The numbers that follow are not calculations or measurements: all are machine-learned estimates of what the specified method would give. Some random noise has been added.

Here the vacancy-dopant cluster binding energy (amount by which the neutral cluster lies below all its isolated neutral parts) for a vacant site bordered by three Al and one Sn in substitutional positions in silicon is given by ML-predicted HSE06 as about 4.60 eV.
The ML-predicted HSE06 data give the pairwise binding energy for substitutional Pd on the Si site adjacent to a single Sb atom replacing Ge in SiGe (remark: all defects neutral) as 1.8 eV.
Density functional theory with ML-predicted HSE06 puts the binding energy (energy released when two neutral defects form a neutral pair) for the nearest-neighbour pair of a single Li interstitial and an interstitial Ag atom in WSe2 (P63/mmc) at 0.82 eV.
The interfacial dopant segregation energy that ML-predicted r2SCAN assigns to the amorphous Hf0.6Mg0.4O1.6/Si(001) heterointerface hosting a substitutional Bi atom (remark: an idealized interface; a learned potential made the glass) is about -0.8 eV.
The relaxed interfacial work of separation for Al-ended Ti2AlC(0001) (211 MAX structure) covered first with F at a coverage of 0.45 ML and then with Ag(001) (remark: not checked against measurements), according to ML-predicted r2SCAN, is 0.97 J/m².
The ML-predicted r2SCAN functional places the segregation energy (minimum dopant energy over interface sites minus its energy within the semiconductor) for substitutional Zn on the Si site sitting between the amorphous Si0.9Ge0.1O2 film and the Si(001) surface (remark: an idealized interface; a learned potential made the glass) at -1.5 eV.
What does ML-predicted HSE06 give for the interstitial trapping energy of a single Li interstitial held at a vacancy with two C on neighbouring lattice sites in silicon (remark: all defects neutral)? 2.6 eV.
For reference, the ML-predicted r2SCAN dopant segregation energy for interstitial Mn where IrSn meets Ge(001) (remark: an idealized interface) is about -2.12 eV.
The value we adopt for the ML-predicted r2SCAN relaxed separation energy per unit area of Rh(111) in contact with Sr-ended orthorhombic perovskite-type SrHfO3(101) across an interface containing an amount of Cr equivalent to 0.86 ML (remark: not checked against measurements) is 1.4 J/m2.
For a defect pair in α-quartz SiO2 with Te on the O sublattice next to the Ca_Si substitutional defect (remark: all defects neutral), ML-predicted HSE06 gives the pair binding energy as 4.3 eV.
The work of separation (relaxed separated slabs minus the joined interface, per unit area, with the impurity on its preferred side) for a layer of Cu(111) on a substrate of B-ended ZrB2(0001) (aluminium diboride structure) with 1.3e15 F atoms per square centimetre sandwiched between them (remark: this method has passed no lab check, and failed one on pairs that react), according to ML-predicted r2SCAN+rVV10, is 0.57 J/m2.
The ML-predicted HSE06 neutral complex binding energy for the nearest-neighbour pair of Ca on the Ga sublattice and the Nb_i defect in zinc-blende GaP is 2.5 eV.
ML-predicted HSE06 | the dopant-decorated vacancy AsInV in Ge (Fd-3m) (remark: all defects neutral) | total cluster binding energy | about 2.86 eV
Using ML-predicted HSE06, we find that the neutral-pair binding energy for GeO2 (P42/mnm) with interstitial Ni sitting right next to substitutional Te on the O site is about -0.4 eV.
ML-predicted r2SCAN predicts the interfacial segregation energy (energy at the preferred interface site, taking the semiconductor interior as zero) for a single As atom replacing Si at the interface of SiGe(001) with an overlayer of Pd2Ge (Fe2P type) (remark: an idealized interface) to be -1.0 eV.
